Surrogate-model predictions

Ni(100) with a Zr<sub>5</sub>Al<sub>3</sub>C(10-10) overlayer | estimated r2SCAN+rVV10 | work of separation (WoS): 4.2 J/m2
SnSe(100) (Pnma) with a MnPt(101) overlayer | estimated r2SCAN+rVV10 (remark: this method failed a lab check: work of separation) | work of separation (WoS): 1.2 J/m2
AlP(111)B with a Pd<sub>3</sub>Te<sub>2</sub>(110) overlayer | estimated r2SCAN+rVV10 (remark: this method failed a lab check: work of separation) | work of separation (WoS): 1.7 J/m2
Ir(111) with a Cu<sub>2</sub>GeTe<sub>3</sub>(121) overlayer | estimated r2SCAN+rVV10 | work of separation (WoS): 2.5 J/m2
NdSb(100) with a Sc<sub>3</sub>InN(111) overlayer | estimated r2SCAN+rVV10 | work of separation (WoS): 1.5 J/m2
TiRu(100) with a Pt<sub>2</sub>B(10-10) overlayer | estimated r2SCAN+rVV10 | work of separation (WoS): 5 J/m2
Li(100) with a ZrGe<sub>2</sub>(010) overlayer | estimated r2SCAN+rVV10 | work of separation (WoS): 2.4 J/m2
ScPtSb(110) with a BaF<sub>2</sub>(110) overlayer | estimated r2SCAN+rVV10 | work of separation (WoS): 1.1 J/m2
Ga<sub>4</sub>GeO<sub>8</sub>(20-1) with a CaGa<sub>4</sub>O<sub>7</sub>(20-1) overlayer | estimated r2SCAN+rVV10 | work of separation (WoS): 0.7 J/m2
MgH<sub>2</sub>(110) with an Ag<sub>3</sub>PS<sub>4</sub>(010) overlayer | estimated r2SCAN+rVV10 | work of separation (WoS): 0.7 J/m2
GdTaO<sub>4</sub>(001) with a Ti<sub>3</sub>AlC<sub>2</sub>(0001) overlayer | estimated r2SCAN+rVV10 (remark: this method failed a lab check: work of separation) | work of separation (WoS): 2.6 J/m2
LiH(100) with a KMgH<sub>3</sub>(100) overlayer | estimated r2SCAN+rVV10 | work of separation (WoS): 0.2 J/m2